{"compound": "amorphous Sb17Ga7Se76", "method": "ML-r2SCAN+D3", "remark": "a learned potential made the glass", "formation energy per atom [eV per atom]": -0.12}
{"compound": "amorphous Ge18Ga58S24", "method": "ML-r2SCAN+D3", "remark": "a learned potential made the glass", "formation energy per atom [eV per atom]": -0.36}